These calculated values have been blurred a little, so none is exact.

The binding energy (positive if they attract) (Fermi level at the valence band's top) that approximate DFT-HSE06 assigns to the Al–As complex (AlSi–AsSi) in 4H-SiC is 0.08 eV.
Density functional theory with approximate DFT-HSE06 puts the binding energy (positive if they attract) (v_O(0) + v_O(+1) → v_O–v_O(+1)) for an oxygen divacancy (VO–VO) in ordered Hf0.5Zr0.5O2 (Pc, an ordered alloy) at -0.3 eV.
In this work, the binding energy (positive if they attract) (C_O(-1) + Si_Ga(+1) → C_O–Si_Ga(0)) for C on O's site next to Si on Ga's site in β-Ga2O3 (C2/m) at the approximate DFT-HSE06 level is about 0.55 eV.
Density functional theory with approximate DFT-HSE06 puts the binding energy (positive if they attract) (Fermi level at the valence band's top) for the Ga–Ga complex (GaAl–GaAl) in α-Al2O3 (R-3c) at about 0.0 eV.
In the case of the H–N complex (H_i–N_i) in wurtzite AlN (P63mc), the binding energy (positive if they attract) (H_i(+1) + N_i(+1) → H_i–N_i(+2)) from approximate PBE0 is about -0.30 eV.
For the H–O complex (H_i–O_i) in bixbyite In2O3 (Ia-3), we find the approximate DFT-HSE06 binding energy (positive if they attract) (Fermi level at the host's own trapped hole's level) to be -1.25 eV.
Density functional theory with approximate DFT-r2SCAN puts the binding energy (positive if they attract) (N_P(0) + Zn_Ga(-1) → N_P–Zn_Ga(-1)) for the N–Zn complex (NP–ZnGa) in zinc blende GaP (F-43m) at about 0.25 eV.
Modelling the As–Hf complex (AsSi–HfSi) in alpha-quartz SiO2 (remark: As_Si–Hf_Si(-1) has rearranged away from the named sites; the host may rearrange around As_Si–Hf_Si(-1)) with approximate DFT-r2SCAN, one finds that the binding energy (positive if they attract) (As_Si(-1) + Hf_Si(0) → As_Si–Hf_Si(-1)) is 1.44 eV.
Density functional theory with approximate DFT-r2SCAN puts the binding energy (positive if they attract) (Mg_Si(+1) + Li_i(+1) → Mg_Si–Li_i(+2)) for Mg on Si's site next to interstitial Li in alpha-quartz SiO2 (P3221) (remark: the host may rearrange around Mg_Si–Li_i(+2); the host may rearrange around Mg_Si(+1); a lower state of Mg_Si(+1) may be missing) at 0.2 eV.
The predicted binding energy (positive if they attract) (Zn_Ga(0) + Li_i(+1) → Zn_Ga–Li_i(+1)) for Zn on Ga's site next to interstitial Li in beta-Ga2O3 (C2/m), using approximate PBE0, is about -0.26 eV.
The approximate PBE0 prediction for the binding energy (positive if they attract) (C_Si(0) + F_O(-1) → C_Si–F_O(-1)) of the C–F complex (CSi–FO) in low quartz (SiO2) is about 1.0 eV.
We consider the Sn–Ta complex (SnHf–TaHf) in baddeleyite-type HfO2, for which the approximate DFT-HSE06 binding energy (positive if they attract) (Fermi level at mid-gap) is -0.17 eV.
Entry for the Al–Sr complex (AlZr–SrHf) in ordered Hf0.5Zr0.5O2 (Pc, an ordered alloy): approximate DFT-HSE06 binding energy (positive if they attract) (Fermi level at the conduction band's bottom) = about -0.02 eV.
The entry for the Te–vacancy pair (TeSi–VSi) in c-Si (remark: the host may rearrange around v_Si(-2)) records the approximate DFT-r2SCAN binding energy (positive if they attract) (Te_Si(0) + v_Si(-2) → Te_Si–v_Si(-2)) as 3.16 eV.
For the O–Sc complex (ON–ScGa) in wurtzite GaN (P63mc), the approximate DFT-r2SCAN binding energy (positive if they attract) (O_N(+1) + Sc_Ga(0) → O_N–Sc_Ga(+1)) is about -0.27 eV.
With the approximate DFT-HSE06 functional, the binding energy (positive if they attract) (N_O(+3) + S_O(+2) → N_O–S_O(+5)) for the N–S complex (NO–SO) in monoclinic HfO2 (remark: N_O–S_O(+5) may not be converged; the host may rearrange around N_O(+3); a level of N_O–S_O may be missing) works out to 2.26 eV.
Checked the approximate DFT-HSE06 binding energy (positive if they attract) (Si_Hf(-2) + F_i(-1) → Si_Hf–F_i(-3)) for Si on Hf's site next to interstitial F in monoclinic HfO2 (P21/c) (remark: some electrons of Si_Hf–F_i(-3) may be the host's own; Si_Hf–F_i can rearrange into a lower defect; some electrons of Si_Hf(-2) may be the host's own; F_i can rearrange into a lower defect) and got about -0.10 eV.
The entry for the C–C complex (C_Si–C_i) in diamond cubic Si records the approximate DFT-HSE06 binding energy (positive if they attract) (C_Si(0) + C_i(-1) → C_Si–C_i(-1)) as 1.25 eV.
